Learned estimates of DFT results for real and hypothetical materials (not calculations):

* SnPbTe2 (R3m, No. 160), dysprosium on the tin site, under the most favorable growth conditions for the defect: ML-r2SCAN+rVV10 with HSE06 band edges (remark: further charges may be stable) defect formation energy at mid-gap 0.7 eV